Please note that all values here are machine-learned estimates of the indicated method's results, not actual calculations or measurements. Some random noise has been added.

Going by ML-estimated HSE06, the association energy (energy released on pairing) for neutral pair from neutral constituents for a complex of an interstitial C atom and an interstitial F atom in Ge should be about 1.7 eV.
The binding energy of the complex for neutral defects (positive = bound) obtained with ML-estimated HSE06 for the C_Ge-Sc_Ge associate in zinc-blende SiGe (compositionally ordered alloy) is 0.49 eV.
Based on ML-estimated r2SCAN, the relaxed work of separation (impurity left on the energetically preferred surface) for Pb (111) bonded to RuB₂ (110) (ruthenium diboride structure) with H at 0.90 monolayer coverage in between (remark: not checked against measurements) is estimated at 0.6 J/m2.
In the ML-estimated r2SCAN description of one Pt atom in an interstitial position at the interface of Sr on SiGe (001) (remark: an idealized interface), the segregation energy (minimum dopant energy over interface sites minus its energy within the semiconductor) is -2.89 eV.
The value we adopt for the ML-estimated HSE06 binding energy (positive if they attract) (between neutral defects) of the tellurium-antimony pair (TeS–SbS) in tungstenite (WS2) (P63/mmc) is 0.18 eV.
Going by ML-estimated r2SCAN, the bulk-to-interface segregation energy for Ga at a site normally held by Si at the interface between a-Al₀.₉Mg₀.₁O₁.₄₅ and SiGe (001) (remark: an idealized interface; a learned potential made the glass) should be 0.2 eV.
This section concerns the complex formed by C in an interstitial position and N in an interstitial position in bromellite (BeO), whose complex binding energy for neutral pair from neutral constituents (energy released on pairing) in ML-estimated HSE06 is 3.86 eV.
Entry for the Pt interstitial bound to a monovacancy with four Te substituted in its first shell in diamond cubic Si (Fd-3m): ML-estimated HSE06 sequential binding energy (energy with which the preformed neutral cluster holds one further neutral interstitial) = 0.6 eV.
For the Ga-on-Si substitution placed at the RhGe (MnP type)-on-Si (001) interface (remark: an idealized interface), the ML-estimated r2SCAN segregation energy per dopant atom is -1.04 eV.
[ML-estimated r2SCAN+rVV10] The relaxed work of separation (impurity left on the energetically preferred surface) for Sb (0001) on ZnO (101̄0) (wurtzite structure) with S at an areal density of 10.9 nm^-2 trapped beneath the film (remark: this method failed a lab check: a work of adhesion's change between two substrates) is about 0.6 J/m2.
The ML-estimated r2SCAN prediction for the segregation energy (negative when the best interface site is more stable than a site inside the semiconductor) of the Co interstitial at the interface of Mo₃Si on SiGe (110) (remark: an idealized interface) is -2.2 eV.
For reference, the ML-estimated HSE06 binding energy of the complex (energy cost of separating the pair) for neutral pair from neutral constituents for a vacancy of Ga next to interstitial Pt in β-Ga2O3 (C2/m) is 9.8 eV.
With ML-estimated HSE06, the interstitial trapping energy for the defect in Si made by adding an extra Sc atom between lattice sites to a cluster of two Sb substituted next to a vacancy (remark: all defects neutral) is 2.8 eV.
For the relaxed separation work (lower of the values for leaving the impurity on the film or on the substrate) of the Rh (111)/TiO₂ (110) (rutile structure) stack with 1.3e15 atoms/cm² of O between the layers (remark: this method failed a lab check: a work of adhesion's change between two substrates), ML-estimated r2SCAN+rVV10 yields 0.3 J/m2.
Result for a layer of Ag (111) on a substrate of Ta-terminated TaN (0001) (tungsten carbide structure) with 9.6 atoms of N per square nanometre sandwiched between them (remark: not checked against measurements), ML-estimated r2SCAN level, impurity-modified work of separation: about 1.0 J/m2.
Density functional theory with ML-estimated r2SCAN puts the work of separation (relaxed, with the impurity staying on whichever surface gives the lower energy) for Au (001) on B-terminated NbB₂ (0001) (aluminium diboride structure) with O at a dose of 1.4e15 cm^-2 trapped beneath the film (remark: not checked against measurements) at 0.1 J/m2.
According to ML-estimated r2SCAN+rVV10, the relaxed work of adhesion for CuAu (101) bonded to MoO₂ (1̄01) (tugarinovite structure) with 0.88 ML of Cl in between (remark: this method has passed no lab check, and failed one on pairs that react) equals 1.6 J/m2.
The ML-estimated HSE06 prediction for the binding energy (positive if they attract) (between neutral defects) of C on Ge's site next to interstitial S in zinc-blende SiGe (F-43m, an ordered alloy) is 0.85 eV.
